Surrogate-model predictions

Within surrogate r2SCAN+rVV10, a CsF(100)/tetragonal GeO2(110) stack is found to have a work of separation W_sep of 0.46 J/m2.

Within surrogate r2SCAN+rVV10, a TiSi(210)/SiO2(001) [I-42d] stack (remark: this method failed a lab check: work of separation) is found to have a work of separation W_sep of 2.03 J/m2.

Within surrogate r2SCAN+rVV10, P6/mmm TaB2(0001) on P-4m2 AlInP2(100) [zincblende (110)] (remark: this method failed a lab check: work of separation) is found to have a work of separation W_sep of 2.9 J/m2.

a BaAg5(11-21)/Ta(100) stack was studied in surrogate r2SCAN+rVV10, where its work of separation W_sep equals 2.59 J/m2.